ML-HSE06 with spin–orbit coupling gives the ZnSTe (Te fraction 0.9375)/AlAs heterojunction, pseudomorphic on GaSb(001) (remark: this method failed a lab check) a hole barrier from the first layer into the second of 0.09 eV. ML-r2SCAN meta-GGA predicts that the (010) surface of AgPt3O6 (Cmmm) has a work function of 5.57 eV. ML-r2SCAN meta-GGA predicts that the (110) surface of La6CBi2N (Fm-3m) has a surface energy of 0.78 J/m2. ML-r²SCAN+rVV10 with HSE06 band edges gives Pt₃Ge₂ (100)/MgAl₂O₄ (110) (remark: this method failed a lab check) an electron barrier of 3.77 eV. ML-r2SCAN meta-GGA predicts that Ru2B3 on AlN(000-1) has an interface energy of 1.98 J/m². ML-r2SCAN meta-GGA gives Sc₂Cr₃O₁₂(0001) surface (P3̄) an adsorption energy of O by r2SCAN of 3.79 eV. ML-rev-vdW-DF2 predicts that Ca₃Mo₂O₃N₄ (Cmc2₁) has an estimated band gap of 1.56 eV. ML-r²SCAN+rVV10 with HSE06 band edges gives SnO₂ (100) covered by monoclinic HfO₂ (101̄) a valence offset (film less substrate) of 0.68 eV. ML-r²SCAN+rVV10 predicts that C40-structured TaSi₂ (0001) with a W (110) overlayer (remark: this method failed a lab check) has a work of separation of 5.44 J/m². an ML model of the study of adsorption in HSE06+D4 (starting from r²SCAN's structures) gives V₁₂Ga₃Si(001) surface (Pmmm) an adsorption energy of H2O by HSE06+D4 of -1.12 eV. ML-r2SCAN meta-GGA gives a Ba₃Re gate on a-ZrO₂ (remark: a learned potential made the glass; this method failed a lab check) an effective work function of 3.52 eV. ML-r²SCAN+rVV10 gives amorphous In₄As₁₀Te₆₉Se₁₇ (at.%) (remark: a learned potential made the glass) a formation energy of 0.05 eV/atom.